ML-r2SCAN+rVV10 predicts that YBiTeSe₂ (space group No. 1) (at 300 K) has a cutoff frequency for 90% of the phonon heat transport of 79 1/cm.
ML-DFT (r2SCAN) predicts that SrCa₂PF₄ (space group No. 10) has a Debye temperature of 384 K.
ML-r2SCAN and HSE06 gives SrGa₂F₈ (space group No. 12) a RI of 1.47.
ML-DFT (r2SCAN) gives HfAl₆Zn₂In₂Ag (space group No. 216) an E of 92 GPa.
ML-r2SCAN+rVV10 predicts that BaZnTiSe₄ (space group No. 8) has an estimated derivative of the smallest direct gap with respect to ln V of 1.5 eV.
ML-r2SCAN+rVV10 predicts that C₂H₃CsN₈O₂ (space group No. 2) has an estimated V(dE_g/dV) of 1.2 eV.
ML-r2SCAN + spin-orbit coupling gives Ti4Sn(SbO4)6 (space group R-3) a spin-splitting parameter α of the conduction band of 0.000 eV Å.
ML-DFT (r2SCAN) gives Ga₂Co₅NiAs₆ (space group No. 164) a highest magnetic moment on any atom of 0.7 μ_B.
ML-r2SCAN+rVV10 and r2SCAN gives C14H28N12O10 (space group P-1) a polaronic binding energy of a conduction electron of 232 meV.
ML-DFT (r2SCAN) predicts that F₃Sr (space group No. 63) has an elastic constant C66 of 22 GPa.
ML-DFT (r2SCAN) gives CaPt2Zn4 (space group P42/mnm) an elastic constant C33 of 158 GPa.
ML-DFT (PBEsol) predicts that Hf2Zr3Ge5 (space group R-3m) has a net magnetization of 0.00 μB/atom.